Estimates only: a machine-learned model predicted what each named method would give, and no value below is a calculation or measurement. Some random noise has been added.

Evaluating the neutral complex binding energy for a complex of the Nb_i defect and the Cd-on-B substitution at nearest-neighbour separation in BN (P63/mmc) with surrogate HSE06 gives 5.7 eV.
Q: What is the surrogate HSE06 defect-pair binding energy (all species neutral, positive for attraction) for wurtzite GaN with the Ru_Ga substitutional defect sitting right next to one In atom in place of a host Ga atom? A: 0.4 eV.
With the surrogate HSE06 functional, the neutral-state binding energy for an interstitial Co atom and a single Ru interstitial side by side in zinc-blende CdTe works out to 1.98 eV.
Within surrogate HSE06, the binding energy (drop in energy from two distant neutral defects to one neutral pair) for the Cd_Si substitutional defect in the first coordination shell of interstitial Ni in 4H-SiC comes to 2.61 eV.
The binding energy obtained with surrogate HSE06 for the first-neighbour pair formed by the B_Zn substitutional defect and a single Nb interstitial in zinc-blende ZnS (remark: all defects neutral) is 3.1 eV.
At the surrogate HSE06 level, the pair stabilization energy (energy saved by combining two neutral defects into a neutral complex) for the S-on-O substitution as a nearest neighbour of a single Hf vacancy in Hf0.5Zr0.5O2 in hafnia's polar orthorhombic form, with Hf and Zr in alternate (001) planes is 4.20 eV.
Using surrogate HSE06, we find that the pair binding energy for the centre in rutile SnO2 resulting from the capture of an extra S atom between lattice sites by a single O vacancy (remark: all defects neutral) is about 5.52 eV.
Density functional theory with surrogate HSE06 puts the pair binding energy (neutral charge states, negative if unbound) for the first-neighbour pair formed by interstitial C and the Au interstitial in rutile GeO2 at about 0.82 eV.
